## Rh3Pt4Cr [No. 139]
ML-r2SCAN results
ΔEf: -0.16 eV per atom